| Formula | Space group | Theory | Bare plasma frequency ω_pl [eV] |
|---|---|---|---|
| BeFeRe intermetallic | I4/mcm | ML-r2SCAN | 3.42 |